Estimates, from a fitted model

Columns: ML-estimated resistivity [μΩ cm]; ML-estimated hardness [GPa]
LaSn2Pt is 47.9, 3.2
CsSr is 58, 0.28
Cu0.92Au0.08 is 3.09, 3.3
Cu0.95Fe0.05 is 5.5, 3.0
Ba3Li5N is 77, 1.1
BeErSb3 is 75, 3.8
LuGe is 41.3, 4.3
CaCr2As2 is 51, 3.8
Cr1.79Fe0.21As (P-62m) is 320, 6.1
GePd3 is 68, 3.3
Pr2Pt7P4 is 103, 6.0
Y2.7ScBi0.3S0.87 is 133, 3.0
RbAl2 is 58, 2.9
SrCdZn is 40.0, 2.0
Cu2CoGa is 15.0, 3.7
Cu5Si2 is 11.9, 7.4